Estimates from a network trained on simulations for known or invented materials (not calculations):

Co2FeSi(110) (Fm-3m) deposited on Pd5B2(100) (C2/c)
functional: ML-r2SCAN+rVV10
remark: this method failed a lab check
work of separation: 3.49 J/m²

NiB(010) (Cmcm) deposited on AlSb(110) (F-43m)
functional: ML-r2SCAN+rVV10
remark: this method failed a lab check
work of separation: 1.42 J/m²

Pa-3 CuS2(110) on Immm Rb2PtS2(001)
functional: ML-r2SCAN+rVV10
remark: this method failed a lab check
work of separation: 0.59 J/m²

CoS2(100) (Pa-3) deposited on Pt5Se4(001) (P2_1/c)
functional: ML-r2SCAN+rVV10
remark: this method failed a lab check
work of separation: 0.84 J/m²

R-3m NaN3(01-12) on P4/nmm LaSF(001)
functional: ML-r2SCAN+rVV10
remark: this method failed a lab check
work of separation: 0.44 J/m²

Hf(0001) (P6_3/mmc) deposited on W(110) (Im-3m), coincidence cell 2
functional: ML-r2SCAN+rVV10
remark: this method failed a lab check
work of separation: 5.24 J/m²

TaAs(001) (I4_1md) deposited on CaO(100) (Fm-3m)
functional: ML-r2SCAN+rVV10
remark: this method failed a lab check
work of separation: 1.31 J/m²

KMgF3(110) (Pm-3m) deposited on ZrS2(0001) (P-3m1)
functional: ML-r2SCAN+rVV10
remark: this method failed a lab check
work of separation: 0.25 J/m²